Surrogate-model predictions

{"compound": "Nb(100) [Im-3m] on top of Cu2SnTe3(010) [Imm2]", "method": "ML-estimated r2SCAN+rVV10", "W_sep [J m-2]": 2.94}
{"compound": "Ca(111) [Fm-3m] on top of BaCu2S2(100) [Pnma]", "method": "ML-estimated r2SCAN+rVV10", "remark": "this method failed a lab check: work of separation", "W_sep [J m-2]": 1.95}